Surrogate-model predictions

- 4H-SiC (P63mc), Sc_C-V_C complex: ML-HSE06 (remark: shallow levels aren't counted) transition level for +2/+1 relative to the VBM 0.93 eV
- θ-Al2O3, nearest-neighbor pair of La on the Al site and Fe substituting for Al: surrogate HSE06 (remark: shallow levels aren't counted) +1/0 charge-state transition energy above the VBM 1.03 eV
- wurtzite GaN, Hf on the Ga site paired with interstitial O: ML-estimated HSE06 (remark: shallow levels aren't counted) thermodynamic +1/-1 level above the valence band 2.08 eV
- diamond (C), Ti on C's site next to interstitial Li: surrogate HSE06 (remark: shallow levels aren't counted) thermodynamic charge transition level (+1/0) from the valence band 3.42 eV
- β-Ga2O3, Na on Ga's site next to interstitial Cu: estimated HSE06 (remark: shallow levels aren't counted) energy of the +2/+1 transition above the valence band top 0.28 eV
- monoclinic HfO2, Se on O's site next to interstitial Cu: surrogate HSE06 (remark: shallow levels aren't counted) transition level for +1/-1 relative to the VBM 4.73 eV
- hexagonal La2O3 (P-3m1), Mn_La-H_i pair: ML-HSE06 (remark: shallow levels aren't counted) ε(-3/-4) referenced to the valence band edge 5.27 eV
- c-Si, C on Si's site next to interstitial Mn: surrogate HSE06 (remark: shallow levels aren't counted) thermodynamic +2/+1 level above the valence band 0.25 eV
- bixbyite In2O3, pair made of Si on the In site and a vanadium interstitial defect: ML-predicted HSE06 (remark: shallow levels aren't counted) ε(4+/3+) − E_v 1.74 eV